Estimates from a network trained on simulations for possibly hypothetical materials.

1. BGeSe (Pca21, #29), neutral selenium-site vacancy (V_Se): ML-r²SCAN+rVV10 change of the net moment by a vacancy 0.00 μB
2. K4In2PbBi (Amm2): ML-HSE estimated band gap with spin-orbit coupling 0.1 eV
3. YScAg2Sb4S12 (P-1): ML-HSE reflectance below the gap 0.24
4. BaNi10Al2 (Fmmm): ML-r²SCAN reflectance (450 nm) 56 %
5. Ca2NiGaO6 (P21/c, #14), temp. 300 K: ML-r²SCAN heat capacity weighted anharmonic linewidth percent of frequency 2.3
6. Y4BiTe2O (P2/m, #10): ML-r²SCAN+rVV10 elastic constant (C66) 44 GPa
7. Sr4N2Cl5 (Immm, #71): ML-r²SCAN with spin–orbit coupling conduction spin splitting 0 meV
8. Y4C7 (P21/c), Ni on C's site: ML-r²SCAN with HSE06 band edges (remark: further charges may be stable) transition level below conduction band (0/-1) 0.5 eV